Learned estimates of DFT results for known or invented materials:

With ML-r²SCAN, we obtain for orthorhombic Hg2GeO4 (No. 70) an optical dielectric constant calculated with r2SCAN of 4.6.
With ML-r²SCAN, we obtain for Y2ZnSe4 (Pnma) an optical dielectric constant of 6.2.
Calculations on rhombohedral V3(PO4)4 (No. 160) with ML-HSE06, on the structure from r²SCAN yield an optical dielectric constant of 3.6.
With ML-r²SCAN, we obtain for trigonal LiTeSbO6 (No. 157) an optical dielectric constant calculated with r2SCAN of 3.6.
With ML-r²SCAN, we obtain for monoclinic ordered Mg0.2Cd0.6Hg0.2S (No. 14) an optical dielectric constant calculated with r2SCAN of 5.5.
Calculations on Rb4Ca2TiNbO7N (Pc) with ML-r²SCAN yield an optical dielectric constant calculated with r2SCAN of 3.4.
Calculations on MgCr(PO4)2 (P-1) with ML-HSE06 yield an optical dielectric constant of 3.8.
Calculations on Fr2KRuF6 (Cc) with ML-HSE06 yield an optical dielectric constant of 2.3.
With ML-r²SCAN, we obtain for tetragonal Sc7Ga(AsO4)8 (No. 115) an optical dielectric constant calculated with r2SCAN of 3.9.
With ML-r²SCAN0, we obtain for orthorhombic Cs3ReTe5 (No. 19) an optical dielectric constant of 6.1.
Calculations on orthorhombic NiTi2O5 (No. 63) with ML-HSE06 yield an optical dielectric constant of 4.8.
With ML-r²SCAN, we obtain for monoclinic C13H11BrO2 (No. 4) an optical dielectric constant calculated with r2SCAN of 3.0.
With ML-r²SCAN and HSE06, we obtain for monoclinic CaGa2GeO6 (No. 15) an optical dielectric constant of 3.1.
Calculations on cubic CaRh2O4 (No. 198) with ML-r²SCAN yield an optical dielectric constant of 7.3.
Calculations on monoclinic Mg2HfO4 (No. 12) with ML-HSE06 yield an optical dielectric constant of 3.1.
With ML-r²SCAN, we obtain for monoclinic LiAl8Ag7S16 (No. 14) an optical dielectric constant calculated with r2SCAN of 5.1.
Calculations on orthorhombic MnRbS2 (No. 62) with ML-HSE06 yield an optical dielectric constant of 5.0.
With ML-r²SCAN and r²SCAN+rVV10, we obtain for monoclinic ScSnF3 (No. 8) an optical dielectric constant of 5.1.
Calculations on monoclinic CdSiAg3AsP7 (No. 14) with ML-r²SCAN yield an optical dielectric constant calculated with r2SCAN of 13.
Calculations on Mg18Sn6Ge2B24C (P21/m) with ML-r²SCAN yield an optical dielectric constant calculated with r2SCAN of 11.
With ML-r²SCAN and r²SCAN+rVV10, we obtain for tetragonal CuBe2GaSe4 (No. 121) an optical dielectric constant of 6.9.
With ML-r²SCAN, we obtain for tetragonal ordered NaMg1.2Zn0.8AlTe4 (No. 82) an optical dielectric constant calculated with r2SCAN of 5.6.
With ML-r²SCAN, we obtain for RuSeS (P213) an optical dielectric constant calculated with r2SCAN of 15.
With ML-r²SCANh, we obtain for rhombohedral PdSc3O6 (No. 148) an optical dielectric constant of 5.0.